* amorphous Ti-Si-O (cation ratio Ti:Si = 69:31): ML-r²SCAN+rVV10 (remark: a learned potential made the glass) density ρ 3.26 g/cm³
* amorphous zinc germanium gallium oxide (Ge/(Zn+Ge+Ga) = 0.24, Ga/(Zn+Ge+Ga) = 0.12): ML-r²SCAN+rVV10 (remark: a learned potential made the glass) density ρ 5.16 g/cm³
* amorphous Sn38In36Zn14Hf12 oxide: ML-r²SCAN+rVV10 (remark: a learned potential made the glass) density ρ 6.99 g/cm³
* amorphous tantalum hafnium aluminum oxide (Hf/(Ta+Hf+Al) = 0.29, Al/(Ta+Hf+Al) = 0.19): ML-r²SCAN+rVV10 (remark: a learned potential made the glass) density ρ 7.54 g/cm³